MgPuMn2Sb2H2 [No. 51], (112) surface plane by ML-r2SCAN => ionization potential 4.18 eV